Estimated by a model fitted to DFT

P63/mmc Pt2B(10-10) on Fm-3m Li2Te(111); ML-predicted r²SCAN+rVV10 (remark: this method failed a lab check: work of separation); W_sep 0.9 J/m²
TaO₂(100)/Cu₂GeTe₃(121) junction; ML-predicted r²SCAN+rVV10; W_sep 0.9 J/m²
Fm-3m K2S(111) on P63/mmc WSe2(0001); ML-predicted r²SCAN+rVV10; W_sep 0.2 J/m²
Al(001) on a TaN-terminated TaN(112̄1) (ε-TaN type) substrate; ML-predicted r²SCAN+rVV10 (remark: this method has passed no lab check, and failed one on pairs that react); W_sep 2.5 J/m²